* thorium nitride iodide in P4/nmm, I monovacancy (V_I): ML-HSE06 (remark: further charges may be stable) trap level E_t − E_v (-/0) 3.6 eV
* Na₃AgO₂ in Ibam, N atom occupying an O lattice site (N_O): ML-r2SCAN with HSE06 band edges (remark: further charges may be stable) trap level E_t − E_v (-/0) 1.7 eV
* K₂(N₃)I in P4/mbm, Mg atom occupying a K lattice site (Mg_K): ML-r2SCAN with HSE06 band edges (remark: further charges may be stable) trap level E_t − E_v (-/0) 4.4 eV
* ZnInAlO₄ in Cmcm, Mg atom occupying an Al lattice site (Mg_Al): ML-r2SCAN with HSE06 band edges (remark: further charges may be stable) trap level E_t − E_v (-/0) 1.3 eV
* CdAlAsSe in R3m, Li on Cd's site: ML-r2SCAN+rVV10 with HSE06 band edges (remark: further charges may be stable) trap level E_t − E_v (-/0) 0.4 eV
* GaAlN₂ in I4̄2d, C atom occupying a N lattice site (C_N): ML-HSE06 (remark: further charges may be stable) trap level E_t − E_v (-/0) 1.5 eV
* Ga₄AsP₃ in P4̄3m, C atom occupying an As lattice site (C_As): ML-HSE06 (remark: further charges may be stable) trap level E_t − E_v (-/0) 0.0 eV
* potassium hexafluorosilicate in P3̄m1, Al atom occupying a Si lattice site (Al_Si): ML-r2SCAN with HSE06 band edges (remark: further charges may be stable) trap level E_t − E_v (-/0) 3.4 eV
* LiReO4 in I41cd, Re on Li's site: ML-DD-RSH-CAM (remark: further charges may be stable) trap level E_t − E_v (-/0) 6.7 eV
* 1:2 ordered perovskite barium magnesium tantalate, Li atom occupying a Mg lattice site (Li_Mg): ML-r2SCAN with HSE06 band edges (remark: further charges may be stable) trap level E_t − E_v (-/0) 0.7 eV
* LiCuIn₂Se₄ in I4̄, vanadium atom occupying a Cu lattice site: ML-HSE06 (remark: further charges may be stable) trap level E_t − E_v (-/0) 1.8 eV
* Lu(SeO₃)F in P2₁/m, N atom occupying an O lattice site (N_O): ML-HSE06 (remark: further charges may be stable) trap level E_t − E_v (-/0) 2.4 eV